Approximate values from a learned model for possibly hypothetical materials

When C12H15NO4S(100) [P-1] is calculated with ML-r2SCAN, the ionization potential (IP) is 5.5 eV.

When the Bi(In) defect in Bi3In5S12 (bismuth indium sulfide) [C2/m] (at the defect's most favorable μ limit) is calculated with ML-r2SCAN with HSE06 band edges (remark: further charges may be stable), the midgap formation energy is 0.2 eV.

We ran an ML model of a dielectric-dependent hybrid + spin-orbit coupling on the junction between lead hafnate and potassium niobate, strained to PbHf0.75Sn0.25O3 (001) (remark: this method failed a lab check) and found that its Ec(KNbO3) - Ec(PbHfO3) is -1.3 eV.

We ran ML-r2SCAN on La2MoO6 [P1] (at 300 K) and found that its lattice thermal conductivity κl in the absence of isotopic disorder is 1.8 W/(m·K).